Values estimated by a neural network for real and hypothetical materials (not calculations)

| Compound | Space group | Theory | Valence band maximum below the vacuum level [eV] |
|---|---|---|---|
| (010) monoclinic MgSi2B12 surface | C2/m, monoclinic | ML-r2SCAN meta-GGA | 4.46 |
| (26-1) monoclinic CdSr2O2Br2 surface | C2/m, monoclinic | ML-r2SCAN meta-GGA | 5.54 |